| Crystal | Space group | Case | Theory | Remark | Result |
|---|---|---|---|---|---|
| Ge1 O4 Zr1 | No. 88 | Zn on the O site | ML-r2SCAN with HSE06 band edges | further charges may be stable | charge-state transition level (0/-) referenced to the VBM 4.36 eV |
| ZrTi2Nb2 | P2/c | - | ML-PBEsol with spin–orbit coupling | - | resistivity ρ at 300 K 132 uOhm cm |
| Te$_{0.44}$P$_{0.38}$Se$_{0.18}$ glass | - | - | ML-r2SCAN with HSE06's shift | a learned potential made the glass; this method failed a lab check | estimated E$_{g}$ (Tauc) 0.78 eV |
| Ag1 S4 Sb1 Zr1 | No. 74 | - | ML-r²SCAN | - | effective mass of a hole (m*$_{h}$) 0.47 m₀ |
| In4 Pb3 Pt3(1 0 1) slab | No. 83 | - | ML-r²SCAN | - | specific surface energy 0.64 J/m2 |
| β-Al1.5In0.25Ga0.25O3/β-AlIn0.25Ga0.75O3 on β-AlIn0.25Ga0.75O3(−201) | - | - | an ML model of a dielectric-dependent hybrid with spin–orbit coupling | this method failed a lab check | conduction band offset E$_{c}$(β-AlIn$_{0.25}$Ga$_{0.75}$O$_{3}$) − E$_{c}$(β-Al$_{1.5}$In$_{0.25}$Ga$_{0.25}$O$_{3}$) -0.37 eV |
| silicon titanium oxynitride glass (Si$_{0.7}$Ti$_{0.3}$O$_{1.687}$N$_{0.209}$) | - | - | ML-r²SCAN | a learned potential made the glass | formation energy per atom (ΔE$_{f}$) -2.70 eV per atom |
| amorphous Ga53Ni47 oxynitride with 62% N | - | - | ML-r2SCAN+rVV10 | a learned potential made the glass | Young modulus 115 GPa |